At the ML-r2SCAN+U+rVV10 level, PdCeO4 in P-1 shows a modulus of elasticity in shear of 62 GPa.